Approximate values from a learned model for real and hypothetical materials (not calculations):

When Si (110) on a ZnGa2O4 (110) substrate is calculated with ML-r2SCAN+rVV10 with HSE06 band edges, the valence offset (film less substrate) is 3.36 eV.
When Fm-3m NaF(100) on P63mc ZnS(0001)B, fit 2 is calculated with ML-r2SCAN+rVV10 with HSE06 band edges, the valence offset (film less substrate) is -3.16 eV.
When Cmc21 HfGeTe4(010) on Pnma BaI2(001) is calculated with ML-r2SCAN+rVV10 with HSE06 band edges, the valence offset (film less substrate) is 1.18 eV.
We ran ML-r2SCAN+rVV10 with HSE06 band edges on BaSe3 (100) on a CuBSe2 (101) substrate, fit 2 and found that its valence offset (film less substrate) is -0.73 eV.
We ran ML-r2SCAN+rVV10 with HSE06 band edges on PbTi3O7 (001) on a hexagonal Si3N4 (10-10) substrate and found that its valence offset (film less substrate) is -0.72 eV.
When Cs2O (10-14) on a CaF2 (110) substrate is calculated with ML-r2SCAN+rVV10 with HSE06 band edges, the valence offset (film less substrate) is 4.73 eV.
We ran ML-r2SCAN+rVV10 with HSE06 band edges on Cmcm Sr2Ta2O7(010) on I-42d AgInSe2(110) and found that its valence offset (film less substrate) is -2.47 eV.
When trigonal La2O3 (01-11) on a SrS (100) substrate is calculated with ML-r2SCAN+rVV10 with HSE06 band edges, the valence offset (film less substrate) is -1.04 eV.